# Learned estimates of DFT results for materials that may not exist

| Crystal | Space group | Method | Estimated band gap [eV] |
|---|---|---|---|
| ZrGaCoNiSb | P-4m2, tetragonal | ML-HSE06 | 0.00 |
| Si₇SbAs₆PtO₇ | P-6m2, hexagonal | ML-HSE06 | 0.28 |